About these data: all values are estimated by a machine-learned model of the named method and are neither calculated nor measured. Some random noise has been added.

Estimated association energy (positive if bound) for neutral pair from neutral constituents for a carbon dopant on an oxygen site next to the chlorine interstitial (C_O–Clᵢ) in hexagonal lanthana (P3̄m1, no. 164) (surrogate HSE06 hybrid DFT): 1.0 eV.
Surrogate r2SCAN meta-GGA | the CuAu (101)/Nb₂C (01-11) stack with O impurities at 3.8e14 cm⁻² between the layers (remark: not checked against measurements) | relaxed work of separation | 1.09 J m⁻²
The short answer is that the surrogate HSE06 hybrid DFT association energy (positive = bound) for neutral defects for Se on N's site next to interstitial B in BN (F-43m) is -0.18 eV.
The entry for an interface between ZrSi and Ge (100) containing Zn at a site normally held by Ge (remark: an idealized interface) records the surrogate r2SCAN meta-GGA minimum segregation energy (interface minus semiconductor interior, at the most favourable site) as -1.4 eV.
Going by surrogate HSE06 hybrid DFT, the binding energy for neutral defects (positive means attraction) for a complex of F at the O position and Au at the Hf position in m-hafnium oxide should be 4.9 eV.
For the F interstitial placed at the a-SiO₂-on-SiGe₃ (001) interface (remark: an idealized interface; a learned potential made the glass), the segregation energy at the surrogate r2SCAN meta-GGA level of theory is -1.2 eV.
For the relaxed adhesion energy (work per area to split the interface, minimized over which surface keeps the impurity) of the Bi (0001)/Al-terminated V₂AlC (0001) interface with 1.57 ML of B (remark: this method has passed no lab check, and failed one on pairs that react), surrogate r2SCAN+rVV10 yields about 0.3 J m⁻².
In surrogate HSE06 hybrid DFT, the binding energy (positive if they attract) (between neutral defects) associated with the Zr<sub>Zn</sub>–H<sub>i</sub> pair in IGZO (P2/m, No. 10, an ordered alloy) is 0.2 eV.
The surrogate HSE06 hybrid DFT result for the binding energy (positive if they attract) (between neutral defects) of a pair made of a substitutional F atom and the Ni interstitial in diamond cubic silicon is 2.5 eV.
The predicted interface segregation energy (referenced to the dopant inside the semiconductor, negative if the best interface site attracts it) for an interstitial Nb atom at the junction of ScNiSi and Si (111) (remark: an idealized interface), using surrogate r2SCAN meta-GGA, is -0.86 eV.
For an oxygen vacancy next to substitutional vanadium on the silicon site in sinoite (disilicon dinitride oxide), surrogate HSE06 hybrid DFT gives the E$_{b}$ (neutral pair from neutral constituents, energy cost of separating the pair) as 0.9 eV.
The predicted relaxed work of separation for the Au (111)-on-TiO2-terminated SrTiO₃ (001) interface carrying an amount of F equivalent to 0.75 ML (remark: this method failed a lab check: a work of adhesion's change between two substrates), using surrogate r2SCAN+rVV10, is 1.8 J m⁻².
Based on surrogate r2SCAN meta-GGA, the segregation energy (minimum dopant energy over interface sites minus its energy within the semiconductor) for the As_Ge substitutional defect at the YC₂/Ge (111) interface (remark: an idealized interface) is estimated at -1.57 eV.
Question: For substitutional Bi on the O site next to substitutional Co on the Zr site (Bi<sub>O</sub>–Co<sub>Zr</sub>) in monoclinic ZrO<sub>2</sub> (#14), what is the pairing energy (energy cost of separating the pair) for neutral pair from neutral constituents in surrogate HSE06 hybrid DFT? Answer: 4.92 eV.
Within the surrogate HSE06 hybrid DFT approximation, the pairing energy (positive means attraction) for neutral defects for a complex of Pd at an interstitial site and Au at an interstitial site in 2H-tungsten diselenide (P6_3/mmc) takes the value 0.8 eV.
